A machine-learned model estimated all of the following values to approximate the stated functional; they are not calculations or measurements. Some random noise has been added.

With the ML-r2SCAN+rVV10 functional, the separation energy per unit area (after relaxation, impurity kept on the side that minimizes the energy) for the lead (111)/yttrium fluoride (111) (β-YF3 type) stack with 1.0e15 S atoms per square centimetre between the layers (remark: this method failed a lab check: a work of adhesion's change between two substrates) works out to 0.4 J/m².
For an interface holding 9.4 atoms of S per square nanometre between iridium (001) and palladium silicide (10-11) (Fe2P type) (remark: this method has passed no lab check, and failed one on pairs that react), the relaxed separation work at the ML-r2SCAN+rVV10 level of theory is 1.3 J/m².
The entry for bismuth (0001) bonded to V-terminated vanadium diboride (0001) (aluminium diboride type) with N at 13.8 atoms per nm² in between (remark: this method has passed no lab check, and failed one on pairs that react) records the ML-r2SCAN+rVV10 relaxed separation work (lower of the values for leaving the impurity on the film or on the substrate) as 0.5 J/m².
In the ML-r2SCAN+rVV10 description of the gold (111)/niobium carbide (110) (rock salt type) stack with 5.0e14 atoms/cm² of O between the layers (remark: this method has passed no lab check, and failed one on pairs that react), the relaxed separation work is 0.94 J/m².
